Properties predicted by machine learning for known or invented materials (not first-principles results):

amorphous silicon aluminum lanthanum oxide (Al/(Si+Al+La) = 0.07, La/(Si+Al+La) = 0.03) by ML-DFT (r2SCAN) (remark: a learned potential made the glass) → predicted band gap E_g including band-tail states 4.86 eV
a-SiAlYTiOx (Si:Al:Y:Ti = 38:35:19:8) by ML-hybrid DFT (HSE06) (remark: a learned potential made the glass) → predicted band gap E_g including band-tail states 4.76 eV
amorphous As79Al21 oxide by ML-DFT (r2SCAN) (remark: a learned potential made the glass) → predicted band gap E_g including band-tail states 3.42 eV
a-SrMgSiOx (Sr:Mg:Si = 50:25:25) by ML-DFT (r2SCAN) (remark: a learned potential made the glass) → predicted band gap E_g including band-tail states 3.76 eV
amorphous Ge21Ga13S66 by ML-r2SCAN+D3 (remark: a learned potential made the glass) → predicted energy gap excluding band tails 2.17 eV
amorphous As65Y29Ti6 oxide by ML-hybrid DFT (HSE06) (remark: a learned potential made the glass) → predicted band gap E_g including band-tail states 4.63 eV
a-Ga–Ge–Sb–Te (12 at.% Ga, 4 at.% Ge, 5 at.% Sb and 79 at.% Te) by ML-hybrid DFT (HSE06) (remark: a learned potential made the glass) → predicted energy gap excluding band tails 1.21 eV
amorphous In78Al15Ta7 oxynitride with 35% N by ML-hybrid DFT (HSE06) (remark: a learned potential made the glass) → predicted band gap E_g including band-tail states 2.64 eV
a-Si-Sr-Ta-Ti-O-N (cation ratio Si:Sr:Ta:Ti = 82:8:5:5, N/(N+O) = 0.37) by ML-hybrid DFT (HSE06) (remark: a learned potential made the glass) → predicted band gap E_g including band-tail states 3.34 eV
amorphous Sb26Si8Ge4Te62 by ML-r2SCAN+D3 (remark: a learned potential made the glass) → predicted energy gap excluding band tails 1.06 eV
a-Si-Al-Sr-O-N (cation ratio Si:Al:Sr = 65:30:5, N/(N+O) = 0.16) by ML-DFT (r2SCAN) (remark: a learned potential made the glass) → predicted band gap E_g including band-tail states 3.85 eV
a-Ga–Te (52 at.% Ga and 48 at.% Te) by ML-r2SCAN+D3 (remark: a learned potential made the glass) → predicted energy gap excluding band tails 1.45 eV
amorphous As95Ti5 oxide by ML-hybrid DFT (HSE06) (remark: a learned potential made the glass) → predicted band gap E_g including band-tail states 4.34 eV
a-Si–Te–Se (17 at.% Si, 21 at.% Te and 62 at.% Se) by ML-r2SCAN+D3 (remark: a learned potential made the glass) → predicted energy gap excluding band tails 1.50 eV
a-Si–As–Te–Se (6 at.% Si, 40 at.% As, 43 at.% Te and 11 at.% Se) by ML-r2SCAN+D3 (remark: a learned potential made the glass) → predicted energy gap excluding band tails 1.17 eV
amorphous Si29Sb9S62 by ML-r2SCAN+D3 (remark: a learned potential made the glass) → predicted energy gap excluding band tails 2.54 eV